Calculated results with some random noise added

- zinc-blende InP (F-43m), Cd_In-V_P complex: approximate HSE06 position of the +2/0 level above the VBM 0.63 eV
- monoclinic HfO2, Sc substituting for Hf adjacent to Lu occupying one Hf site: approximate HSE06 (remark: the host may rearrange around Lu_Hf–Sc_Hf(+1); the host may rearrange around Sc_Hf(+1)) fixed-charge binding energy (q = +1) 0.71 eV
- 2H-MoS2, Se_S-Ti_Mo complex: approximate HSE06 pair binding energy at total charge 0 0.61 eV
- α-quartz SiO2 (P3221), B_Si-Cu_i pair: approximate HSE06 +1/0 level relative to the VBM 3.1 eV
- 4H-SiC (P63mc), As_Si-S_C complex: approximate HSE06 binding energy of the neutral pair 0.96 eV
- Hf0.5Zr0.5O2 in hafnia's polar orthorhombic form, with Hf and Zr in alternate (001) planes, single Al atom replacing Hf adjacent to Ti occupying one Hf site: approximate HSE06 (remark: Al_Hf–Ti_Hf can rearrange into a lower defect) stabilization energy of the pair in Al_Hf(-1) + Ti_Hf(0) → Al_Hf–Ti_Hf(-1) -0.05 eV
- rutile SnO2, In_Sn substitution: approximate HSE06 0/-1 level, VBM-referenced 0.82 eV
- zinc-blende SiGe (F-43m), substitutional Sb on the Si sublattice next to a F_i interstitial, an ordered alloy: approximate HSE06 (remark: F_i can rearrange into a lower defect) binding energy (positive if they attract) (Fermi level at mid-gap) 0.69 eV
- wurtzite GaN (P63mc), 1NN complex of one Cd atom in place of a host Ga atom with Ge at a site normally held by Ga: approximate HSE06 ε(+1/0) − E_V 0.28 eV
- monoclinic ZrO2, vacancy-assisted Cl on O sites (with V_O), q = +1: approximate r2SCAN (remark: At the highest saddle the closed shell isn't the lowest electronic state) migration enthalpy (within the (1 0 0) plane) 2.34 eV
- monoclinic Ga2O3, sulfur in place of one oxygen atom beside an aluminum atom occupying a gallium site: approximate HSE06 energy released by the reaction Al_Ga(0) + S_O(+2) → Al_Ga–S_O(+2) -0.32 eV
- silicon, gold atom occupying a silicon site next to antimony in place of one silicon atom: approximate HSE06 energy released by the reaction Au_Si(-1) + Sb_Si(+1) → Au_Si–Sb_Si(0) 0.6 eV
- CuAu-I ordered InGaAs2 (P-4m2), complex of S substituting for As and Zn occupying one Ga site at nearest-neighbour separation, an ordered alloy: approximate HSE06 pair binding energy for a Fermi level at the conduction band's bottom 0.57 eV
- WS2 (P63/mmc), migration of interstitial manganese, bulk 2H, charge 0, unpaired electrons: 3: approximate HSE06 (remark: In r2SCAN, at the highest saddle, 1.0 electrons are in levels that lie above the host's conduction edge or under 0.15 eV below it, so they may be the host's, and the defect may not hold this charge there) migration barrier (within the (0 0 1) plane) 0.4 eV
- hexagonal La2O3, vacancy left by a missing La atom in the first coordination shell of Si at a site normally held by La: approximate HSE06 (remark: Si_La–v_La can rearrange into a lower defect) binding energy when E_F lies at mid-gap 0.83 eV
- α-Al2O3, complex of La in place of one Al atom and a Cu_i interstitial: approximate HSE06 (remark: La_Al–Cu_i(+2) is lower with its parts further apart) E(+2/+1) − E_VBM 2.43 eV
- CaF2 (Fm-3m), Y_Ca substitutional defect and a single F vacancy side by side: approximate HSE06 thermodynamic charge transition level (+1/0) from the valence band 7.7 eV
- ZB GaAs, tin replacing a gallium atom beside gallium at an arsenic site: approximate HSE06 (remark: Ga_As–Sn_Ga(+1) can rearrange into a lower defect) binding energy of the complex formed via Ga_As(0) + Sn_Ga(+1) → Ga_As–Sn_Ga(+1) 0.65 eV
- AlAs (F-43m), W migration by the interstitial mechanism, zinc-blende, charge 0: approximate r2SCAN (remark: At the highest saddle the closed shell isn't the lowest electronic state; If the spin changes on the way, to 2 unpaired electrons, the barrier in r2SCAN could be as low as 2.65 eV) kinetic barrier to long-range diffusion (in all three dimensions) 3.03 eV
- GaP, In_Ga–V_Ga pair in the -3 charge state, zinc-blende: approximate HSE06 (remark: The r2SCAN search in 216 sites also met a path whose top is at only about 2.1 eV) diffusion barrier (in all three dimensions) 2.68 eV
- bixbyite Sc2O3, complex of the Si_Sc substitutional defect and N substituting for O at nearest-neighbour separation: approximate HSE06 binding energy (positive if they attract) (N_O(+4) + Si_Sc(+1) → N_O–Si_Sc(+5)) 0.4 eV
- wurtzite ZnO, Na_Zn-V_O pair: approximate HSE06 (remark: a level of Na_Zn may be missing) binding energy (positive if they attract) (Na_Zn(-1) + v_O(+2) → Na_Zn–v_O(+1)) 1.13 eV
- orthorhombic Si2N2O, boron on the silicon site: approximate HSE06 position of the +1/0 level above the VBM -0.06 eV
- ZnTe (F-43m), Mo on interstitial sites in charge state 0, zinc-blende: approximate r2SCAN (remark: The search reached its limit of time before it had tried every likely hop, so a lower path is likelier than usual; At the highest saddle the closed shell isn't the lowest electronic state; If the spin changes on the way, to 4 unpaired electrons, the barrier in r2SCAN could be as low as 0.58 eV; If the spin changes on the way, to 4 unpaired electrons, the barrier in HSE06 could be as low as 0.59 eV; If the spin changes on the way, to 2 unpaired electrons, the barrier in r2SCAN in the smaller cell could be as low as 1.16 eV) rate-limiting migration barrier (in all three dimensions) 2.11 eV
- InGaZnO4 (P2/m), Al on Ga's site next to a vacancy of Ga, an ordered alloy: approximate HSE06 (remark: the host may rearrange around Al_Ga–v_Ga(0); Al_Ga–v_Ga can rearrange into a lower defect; the host may rearrange around v_Ga(0); v_Ga can rearrange into a lower defect) neutral complex dissociation energy 0.43 eV
- C (Fd-3m), nearest-neighbour configuration of Al occupying one C site and the Mg-on-C substitution: approximate HSE06 complex binding energy, Al_C(0) + Mg_C(+1) → Al_C–Mg_C(+1) 4.14 eV
- NiSi (Pnma), Au hopping via vacancies, orthorhombic, on Ni's site, paired with a vacancy of Ni: approximate r2SCAN migration barrier (along [0 1 0]) 2.75 eV
- GaSb (F-43m), Cu migration by the interstitial mechanism, zinc-blende, charge +1: approximate HSE06 migration barrier (in all three dimensions) 0.35 eV
- rock-salt MgO, Ti atom occupying a Mg site paired with a H atom at an interstitial site: approximate HSE06 transition level for +3/+2 relative to the VBM 2.76 eV
- AlN, +2 state of W in interstitial configuration, wurtzite, unpaired electrons: 2: approximate r2SCAN migration barrier (within the (0 0 1) plane) 2.66 eV
- diamond-cubic Ge, Sb at a Ge site beside a N atom occupying a Ge site: approximate HSE06 Fermi-level-dependent binding energy at the conduction band's bottom 0.81 eV
- Y3Al5O12 (Ia-3d), S substituting O and migrating via a O vacancy in the 0 charge state, garnet: approximate HSE06 (remark: At the highest saddle the closed shell isn't the lowest electronic state) rate-limiting migration barrier (along [1 -1 -1]) 3.62 eV